Approximate values from a learned model for possibly hypothetical materials (not calculations):

ML-r2SCAN predicts that a neutral O vacancy in Ba16O15Se (Im-3m) (O-rich) has an E$_f$ of 5.77 eV.

ML-r2SCAN+U gives a neutral O vacancy in Sr3CdO4 (I4/mmm) (O-rich) an E$_f$ of 4.68 eV.

ML-r2SCAN predicts that a neutral Ca vacancy in SrCaTe2 (P4/mmm) (Ca-rich) has an E$_f$ of 5.94 eV.

ML-r2SCAN gives a neutral missing S atom in Ni$_2$CoS$_6$ (P$\bar{3}$) (under sulfur-rich conditions) an E$_f$ of 1.16 eV.

ML-r2SCANh gives a neutral missing Ir atom in IrBeS (P2$_1$/c) (under iridium-rich conditions) an E$_f$ of 1.66 eV.

ML-r2SCAN predicts that a neutral missing Ge atom in Hf$_9$Co$_7$Ge$_7$Au (P$\bar{6}$2m) (under germanium-rich conditions) has an E$_f$ of 3.09 eV.

ML-r2SCAN+U gives a neutral missing Co atom in NiCoO$_3$ (R3c) (under cobalt-rich conditions) an E$_f$ of 5.16 eV.

ML-r2SCAN gives a neutral missing O atom in strontium pyroborate (Immm) (under oxygen-rich conditions) an E$_f$ of 6.06 eV.

ML-r2SCAN+rVV10 gives a neutral missing As atom in Si$_{15}$As$_{11}$ (P2/m) (under arsenic-rich conditions) an E$_f$ of 2.55 eV.

ML-r2SCAN predicts that a neutral missing O atom in Dy$_2$Al$_4$O$_9$ (Pbam) (under oxygen-rich conditions) has an E$_f$ of 6.58 eV.

ML-r2SCAN predicts that a neutral C vacancy in Ti2C (P-31m) (C-rich) has an E$_f$ of 2.74 eV.

ML-r2SCAN+rVV10 gives a neutral missing Cl atom in ZnTh$_4$Zr$_2$Cl$_{12}$ (P$\bar{1}$) (under chlorine-rich conditions) an E$_f$ of 4.48 eV.